Every entry in this file is a machine-learned estimate of what the listed functional would return, not a calculated or measured result. Some random noise has been added.

With the estimated r2SCAN functional, the dopant segregation energy (positive if the dopant prefers the semiconductor interior to every interface site) for an interstitial Zn atom at the junction of Ta2Co (relaxed from COD 1524529) and Si(001) (remark: an idealized interface) works out to -1.97 eV.
Turning to the S interstitial at the interface of Ga (α-gallium) on Ge(001) (remark: an idealized interface), the estimated r2SCAN segregation energy (best interface site versus semiconductor bulk, negative values favour pile-up) amounts to about -2.93 eV.
If estimated r2SCAN is used for Be on the Si sublattice at the Si(110) face beneath a layer of YGe (remark: an idealized interface), the resulting bulk-to-interface transfer energy (dopant energy at the best interface site minus that in the semiconductor) is -2.4 eV.
According to estimated r2SCAN, the interfacial segregation energy for Mg substituting for Si at an interface site in the Zr5Ge3/Si(001) stack (remark: an idealized interface) equals -4.3 eV.
Method: estimated r2SCAN; property: dopant segregation energy (positive if the dopant prefers the semiconductor interior to every interface site); structure: a single Al interstitial at the Si(110) face beneath a layer of Sb (remark: an idealized interface); value: -2.3 eV.
Going by estimated r2SCAN, the interfacial segregation energy (energy at the preferred interface site, taking the semiconductor interior as zero) for the CoSi2/SiGe(001) heterointerface hosting the vanadium interstitial (remark: an idealized interface) should be about -3.77 eV.
The estimated r2SCAN data give the segregation energy (best interface site versus semiconductor bulk, negative values favour pile-up) for In at a site normally held by Si where Sc5Si3 (Mn5Si3 type) meets SiGe(001) (remark: an idealized interface) as -1.44 eV.
For the PtSi/SiGe(110) interface with an interstitial Nb atom (remark: an idealized interface), the estimated r2SCAN interfacial segregation energy (energy at the preferred interface site, taking the semiconductor interior as zero) is -2.1 eV.
The entry for one Sc atom in an interstitial position at an interface site in the Er3Si5/Si(110) stack (remark: an idealized interface) records the estimated r2SCAN energy of segregation (dopant at the optimal interface site minus dopant in the semiconductor) as about -2.0 eV.
In this work, the solute segregation energy (energy with the dopant at its preferred interface site less that with it in the semiconductor) for substitutional Al at the boundary between Si(111) and a film of YTe (remark: an idealized interface) at the estimated r2SCAN level is -1.6 eV.
At the estimated r2SCAN level, the interfacial dopant segregation energy for an interstitial Zr atom in the interfacial region of Er/Si(001) (remark: an idealized interface) is about -1.5 eV.
Based on estimated r2SCAN, the segregation energy (minimum dopant energy over interface sites minus its energy within the semiconductor) for the HfB2/Si(001) interface with interstitial Li (remark: an idealized interface) is estimated at -0.3 eV.
The segregation energy that estimated r2SCAN assigns to As occupying one Ge site located at the Ge(111)/TaN boundary (remark: an idealized interface) is about -1.3 eV.
The estimated r2SCAN data give the bulk-to-interface segregation energy for the Be_Ge substitutional defect at the Mg/Ge(001) interface (remark: an idealized interface) as -0.4 eV.
Density functional theory with estimated r2SCAN puts the energy of segregation (dopant at the optimal interface site minus dopant in the semiconductor) for a single Mg atom replacing Si at the Si(111) face beneath a layer of Rh2Si (remark: an idealized interface) at -3.7 eV.
Within the estimated r2SCAN approximation, the solute segregation energy (energy with the dopant at its preferred interface site less that with it in the semiconductor) for one Te atom in place of a host Si atom at an interface site in the Pt2Ge/Si(111) stack (remark: an idealized interface) takes the value -1.7 eV.
Using estimated r2SCAN, we find that the segregation energy (negative when the best interface site is more stable than a site inside the semiconductor) for the Te_Si substitutional defect at the interface that Si(111) forms with Y3Ge5 (AlB2 type with ordered vacancies) (remark: an idealized interface) is about -1.27 eV.
